formula & space group & method & electron-phonon resistivity at 300 K [μΩ-cm] \\
\hline
Ba4LaZn16F3 & C2/m, monoclinic & ML-r2SCAN meta-GGA & 79 \\